Task: estimate the ML-r²SCAN+D3 result for S₅₅As₄₅ glass (remark: a learned potential made the glass).
Answer: predicted band gap excluding tail states 2.0 eV

Q: What does ML-r²SCAN+rVV10 give for lithium fluoride (001) with a lead (111) overlayer (remark: this method failed a lab check)?
A: The work of interfacial separation per unit area is 0.3 J/m².

Q: What does an ML model of a learned potential give for amorphous Si46La36Zr18 oxide?
A: The mass density (ρ) is 4.5 g/cc.

Task: estimate the ML-r2SCAN meta-GGA result for triclinic ZnNi₃Si₂ in P1, no. 1.
Answer: predicted E_g 0.0 eV

Q: What does ML-r2SCAN meta-GGA give for Gd on AlN(10-10)?
A: The interfacial energy is 0.4 J/m².

Task: estimate the ML-r2SCAN meta-GGA result for SiO₂-Al₂O₃-SnO₂ glass (molar ratio 45.5:19.8:34.7) (remark: a learned potential made the glass).
Answer: static dielectric constant 8

Task: estimate the ML-r²SCAN+rVV10 result for R3m BaTiO3(11-20) on Cmcm Sr2Ta2O7(010) (remark: this method failed a lab check).
Answer: interface separation energy 1.1 J/m²

Task: estimate the ML-r2SCAN meta-GGA result for half-Heusler SnIrNb (300 K).
Answer: κ_lat without phonon-isotope scattering 21 W m⁻¹ K⁻¹

Task: estimate the ML-r²SCAN, with HSE06's ε∞ result for Ti2Ta3Cu3O16 in P1.
Answer: static dielectric constant κ 36

Task: estimate the ML-r2SCAN meta-GGA result for Ga5Fe14Te8Rh14 in P4222.
Answer: predicted E_g 0.0 eV

Q: What does an ML model of the study of adsorption in HSE06 (starting from r²SCAN's structures) give for cubic Rh₃Ti₅N (310) in Pm-3n, no. 223?
A: The adsorption energy E_ads of COOH calculated with the HSE06 hybrid functional is -2.7 eV.

Q: What does an ML model of the study of a defect (r²SCAN, against HSE06's band edges) give for tin on the tellurium site (Sn(Te)) in zinc-blende beryllium telluride (remark: further charges may be stable)?
A: The defect formation energy E_f (E_F at midgap, most favorable chemical potentials) is 2.6 eV.